Estimates from a network trained on simulations for possibly hypothetical materials.

1. LaGaO3 (Pnma), La migration by the vacancy mechanism, charge: 3, path: the easiest: ML-HSE06 on a learned potential's paths migration barrier 3.52 eV